# Surrogate-model predictions for known or invented materials

Calculations on Rh and Ti on each other's sites in RhTi3Se in P4mm (charge: 0) with ML-r²SCAN yield a formation energy of a pair of neighbouring anti-site defects of 1.53 eV.
Calculations on the Ir–Ru antisite pair in Ru₇IrO₁₆ in Immm, no. 71 (charge: 0) with ML-r²SCAN yield a formation energy of a pair of neighbouring anti-site defects of -0.05 eV.
Calculations on the Ga–Y antisite pair in YGaO₃ in Pnma, no. 62 (charge: 0) with ML-r²SCAN yield a formation energy of a pair of neighbouring anti-site defects of 2.90 eV.
With ML-r²SCAN+rVV10, we obtain for Cu and N on each other's sites in C5H12CuN2O4 in P-1 (charge: 0) a formation energy of a pair of neighbouring anti-site defects of 2.16 eV.
Calculations on H and Li on each other's sites in Li14H2BrN5 in P-1 (charge: 0) with ML-r²SCAN yield a formation energy of a pair of neighbouring anti-site defects of 1.26 eV.
With ML-r²SCAN, we obtain for the Ag–Al antisite pair in AgAlSe₂ in I4̄2d, no. 122 (charge: 0) a formation energy of a pair of neighbouring anti-site defects of 1.79 eV.
With ML-r²SCAN, we obtain for Mg and Zr on each other's sites in MgScZr2N4 in Imma (charge: 0) a formation energy of a pair of neighbouring anti-site defects of -0.35 eV.
Calculations on the Co–Nb antisite pair in Nb₃GaCo₄Sn in R3̄m, no. 166 (charge: 0) with ML-r²SCAN yield a formation energy of a pair of neighbouring anti-site defects of 1.13 eV.